# A fitted model's guesses for known or invented materials (not simulated directly)

crystal, symmetry, system, theory, result
UAcPSe2, No. 63, -, ML-HSE06 hybrid DFT, predicted band gap 0.92 eV
cubic zirconium pyrophosphate, No. 205, -, ML-r2SCAN+U, electron effective mass 1.27 m_e
Ba5Be2Si2Se2O9, P-1, at 300 K, ML-r2SCAN+rVV10, isotopically pure lattice thermal conductivity 1.43 W/(m K)
V3BSb2O10, No. 146, -, ML-r2SCAN meta-GGA, predicted band gap 0.72 eV